Estimates for ideal, clean interfaces

R-3m Bi4Se3(0001) on top of R-3m LaCuO2(11-20) / estimated r2SCAN+rVV10 (remark: this method failed a lab check: work of separation) / work of separation: 0.47 J/m²